Learned estimates of DFT results for real and hypothetical materials.

ML-r2SCAN+U and HSE06 gives Co3PmO6 (space group R-3) an ionic dielectric constant of 8.2. ML-DFT (r2SCAN) gives SrZr(BO3)2 (space group R-3c) an ionic dielectric constant of 8.3.